Calculated results with some random noise added

Q: What does approximate HSE06 give for Ti on the Hf sublattice directly beside Si substituting for Hf in HfO2 (space group Pca21) (remark: Si_Hf–Ti_Hf(-4) may not be converged)?
A: The complex binding energy, Si_Hf(-2) + Ti_Hf(-2) → Si_Hf–Ti_Hf(-4) is -0.45 eV.